Surrogate-model predictions

formula & symmetry & case & functional & result \\
\hline
AlN & - & vacancy–Sn defect pair (V$_{\mathrm{N}}$–Sn$_{\mathrm{Al}}$) & estimated DFT-HSE06 & complex binding energy ((Sn$_{\mathrm{Al}}$-V$_{\mathrm{N}}$)′ from Sn$_{\mathrm{Al}}$′ + V$_{\mathrm{N}}^{×}$, positive if bound) 2.95 eV \\
beta-Ga$_2$O$_3$ & - & Na–As defect pair (Na$_{\mathrm{i}}$–As$_{\mathrm{O}}$) & surrogate DFT-HSE06 & complex binding energy ((As$_{\mathrm{O}}$-Na$_{\mathrm{i}}$)$^{••••}$ from As$_{\mathrm{O}}^{•••}$ + Na$_{\mathrm{i}}^{•}$, positive if bound) -0.8 eV \\
monoclinic HfZrO$_4$ & No. 7 & O–Mg defect pair (O$_{\mathrm{Zr}}$–Mg$_{\mathrm{Hf}}$), ordered alloy phase & ML-estimated DFT-HSE06 & complex binding energy ((Mg$_{\mathrm{Hf}}$-O$_{\mathrm{Zr}}$)′′′′′′ from Mg$_{\mathrm{Hf}}$′′ + O$_{\mathrm{Zr}}$′′′′, positive if bound) -0.47 eV \\
4H-SiC & - & O–N defect pair (O$_{\mathrm{C}}$–N$_{\mathrm{Si}}$) & ML-DFT-HSE06 & complex binding energy ((N$_{\mathrm{Si}}$-O$_{\mathrm{C}}$)′ from N$_{\mathrm{Si}}$′ + O$_{\mathrm{C}}^{×}$, positive if bound) 2.67 eV \\
Si & - & Ga–Al defect pair (Ga$_{\mathrm{Si}}$–Al$_{\mathrm{Si}}$) & surrogate DFT-HSE06 & complex binding energy ((Al$_{\mathrm{Si}}$-Ga$_{\mathrm{Si}}$)$^{×}$ from Al$_{\mathrm{Si}}$′ + Ga$_{\mathrm{Si}}$′ + 2 h⁺, positive if bound) 0.6 eV \\
ZnTe & F-43m & vacancy of Te next to interstitial Co & ML-predicted DFT-HSE06 & complex binding energy (E$_F$ = E$_v$ + E$_g$/2, positive if bound) 0.68 eV \\
HfO2 & Pca21 & Ti on Hf's site next to interstitial Ni & ML-predicted DFT-HSE06 & complex binding energy ((Ti$_{\mathrm{Hf}}$-Ni$_{\mathrm{i}}$)′′′ from Ti$_{\mathrm{Hf}}$′′ + Ni$_{\mathrm{i}}$′, positive if bound) 0.3 eV \\
InP & - & Se–Na defect pair (Se$_{\mathrm{P}}$–Na$_{\mathrm{In}}$) & ML-DFT-HSE06 & complex binding energy (neutral defects, positive if bound) 1.97 eV \\
GaAs & - & Nb–Ca defect pair (Nb$_{\mathrm{Ga}}$–Ca$_{\mathrm{Ga}}$) & ML-DFT-HSE06 & complex binding energy (neutral defects, positive if bound) 1.1 eV \\
GaN & - & Mn–Ga defect pair (Mn$_{\mathrm{i}}$–Ga$_{\mathrm{i}}$) & ML-predicted DFT-HSE06 & complex binding energy (E$_F$ = E$_v$ + E$_g$/2, positive if bound) -0.01 eV \\
zinc-blende GaP & F-43m & B on Ga's site next to Ba on Ga's site & ML-DFT-HSE06 & complex binding energy ((B$_{\mathrm{Ga}}$-Ba$_{\mathrm{Ga}}$)$^{•}$ from B$_{\mathrm{Ga}}^{×}$ + Ba$_{\mathrm{Ga}}^{•}$, positive if bound) 0.74 eV \\
monoclinic InGaZnO$_4$ & No. 10 & H–Ge defect pair (H$_{\mathrm{i}}$–Ge$_{\mathrm{Zn}}$), ordered alloy phase & ML-predicted DFT-HSE06 & complex binding energy ((Ge$_{\mathrm{Zn}}$-H$_{\mathrm{i}}$)$^{•••}$ from Ge$_{\mathrm{Zn}}^{••}$ + H$_{\mathrm{i}}^{•}$, positive if bound) -0.67 eV \\
zinc-blende ZnS & No. 216 & Zr–Sc defect pair (Zr$_{\mathrm{Zn}}$–Sc$_{\mathrm{Zn}}$) & ML-DFT-HSE06 & complex binding energy ((Sc$_{\mathrm{Zn}}$-Zr$_{\mathrm{Zn}}$)$^{•}$ from Sc$_{\mathrm{Zn}}^{•}$ + Zr$_{\mathrm{Zn}}^{×}$, positive if bound) 0.32 eV \\
diamond (C) & - & N–H defect pair (N$_{\mathrm{i}}$–H$_{\mathrm{i}}$) & estimated DFT-HSE06 & complex binding energy (neutral defects, positive if bound) 3.65 eV \\
orthorhombic Si$_2$N$_2$O & No. 36 & Hf–Ga defect pair (Hf$_{\mathrm{Si}}$–Ga$_{\mathrm{Si}}$) & ML-DFT-HSE06 & complex binding energy (p-type limit, E$_F$ = E$_v$, positive if bound) 0.28 eV \\
zircon-type HfSiO$_4$ & - & vacancy–Ag defect pair (V$_{\mathrm{Hf}}$–Ag$_{\mathrm{Hf}}$) & ML-predicted DFT-HSE06 & complex binding energy (neutral defects, positive if bound) 1.41 eV \\
quartz (SiO$_2$) & No. 154 & F–I defect pair (F$_{\mathrm{i}}$–I$_{\mathrm{O}}$) & ML-DFT-HSE06 & complex binding energy ((I$_{\mathrm{O}}$-F$_{\mathrm{i}}$)$^{•}$ from I$_{\mathrm{O}}^{•}$ + F$_{\mathrm{i}}^{×}$, positive if bound) 2.27 eV \\
rhombohedral LaAlO$_3$ & - & Nb–Hf defect pair (Nb$_{\mathrm{Al}}$–Hf$_{\mathrm{Al}}$) & surrogate DFT-HSE06 & complex binding energy ((Hf$_{\mathrm{Al}}$-Nb$_{\mathrm{Al}}$)$^{•••}$ from Hf$_{\mathrm{Al}}^{•}$ + Nb$_{\mathrm{Al}}^{••}$, positive if bound) -0.15 eV \\
bixbyite In2O3 & Ia-3 & vacancy of In next to interstitial Cl & ML-predicted DFT-HSE06 & complex binding energy ((V$_{\mathrm{In}}$-Cl$_{\mathrm{i}}$)$^{•}$ from V$_{\mathrm{In}}^{×}$ + Cl$_{\mathrm{i}}^{•}$, positive if bound) 1.56 eV \\
ZnO & - & Be–Si defect pair (Be$_{\mathrm{i}}$–Si$_{\mathrm{Zn}}$) & surrogate DFT-HSE06 & complex binding energy ((Si$_{\mathrm{Zn}}$-Be$_{\mathrm{i}}$)$^{••}$ from Si$_{\mathrm{Zn}}^{••}$ + Be$_{\mathrm{i}}^{••}$ + 2 e⁻, positive if bound) -0.72 eV \\
alpha-SnO & - & Ti–K defect pair (Ti$_{\mathrm{Sn}}$–K$_{\mathrm{Sn}}$) & surrogate DFT-HSE06 & complex binding energy ((K$_{\mathrm{Sn}}$-Ti$_{\mathrm{Sn}}$)$^{×}$ from K$_{\mathrm{Sn}}$′ + Ti$_{\mathrm{Sn}}^{×}$ + h⁺, positive if bound) 0.17 eV \\
beta-Si3N4 & P63/m & Ag on Si's site next to Mn on Si's site & ML-estimated DFT-HSE06 & complex binding energy ((Ag$_{\mathrm{Si}}$-Mn$_{\mathrm{Si}}$)′′′ from Ag$_{\mathrm{Si}}$′′ + Mn$_{\mathrm{Si}}$′, positive if bound) -0.09 eV \\
rutile SnO2 & P42/mnm & Al on Sn's site next to interstitial Cu & surrogate DFT-HSE06 & complex binding energy (neutral defects, positive if bound) 3.03 eV \\
rutile GeO$_2$ & No. 136 & Si–Mn defect pair (Si$_{\mathrm{O}}$–Mn$_{\mathrm{Ge}}$) & surrogate DFT-HSE06 & complex binding energy (neutral defects, positive if bound) 1.07 eV \\
GaSb & - & N–Cl defect pair (N$_{\mathrm{Sb}}$–Cl$_{\mathrm{Sb}}$) & ML-predicted DFT-HSE06 & complex binding energy ((Cl$_{\mathrm{Sb}}$-N$_{\mathrm{Sb}}$)$^{•}$ from Cl$_{\mathrm{Sb}}^{•}$ + N$_{\mathrm{Sb}}^{×}$, positive if bound) 0.39 eV \\
α-Al2O3 & R-3c & S on O's site next to Zr on Al's site & ML-DFT-HSE06 & complex binding energy ((S$_{\mathrm{O}}$-Zr$_{\mathrm{Al}}$)$^{×}$ from S$_{\mathrm{O}}^{×}$ + Zr$_{\mathrm{Al}}^{×}$, positive if bound) 0.31 eV \\
AlAs & - & Ti–La defect pair (Ti$_{\mathrm{Al}}$–La$_{\mathrm{Al}}$) & ML-predicted DFT-HSE06 & complex binding energy (neutral defects, positive if bound) 0.12 eV \\
zinc-blende SiGe & No. 216 & Ag–Ag defect pair (Ag$_{\mathrm{Ge}}$–Ag$_{\mathrm{Ge}}$), ordered alloy phase & ML-predicted DFT-HSE06 & complex binding energy (neutral defects, positive if bound) 0.71 eV \\